Estimates, from a fitted model

compound | ML-estimated thermal conductivity k [W/(m K)]
Lu3Ga5O12 is 7.4
HfTe0.15O1.85 is 3.99
Sb2S0.11Se2.89 is 0.83
C2/m YbSmGdErSi4O14 is 3.44
V6Cr4Cu3O24 is 2.97
Zn0.7Be0.3Se is 5.3
Ba4GeSb4 is 0.86
CuCr0.42Sn1.58Ir4 is 12.3
AgFeSeO is 2.60
La0.4Y0.6Cu2 is 20.9
Sm2Hf2O7 is 1.96
Sr4ErB3O10 is 1.56
Mn2NbSi4 is 11.5
R3 HgGa2SiSe6 is 0.69
F-43m AlGe0.03Sb0.97 is 26.4
BaAg2SnO4 is 1.63
TiNi4Ge2 is 4.63
CuAs0.95Ru0.05F7 is 2.33
Ba10Ti6SiPbO25 is 1.21
Ba1.42La0.001F1.58 is 19.8
AsNCl2 is 1.57
Zr2N2O is 8.7
Ca0.91Sr0.09F2 is 5.4
PrTeBr is 0.97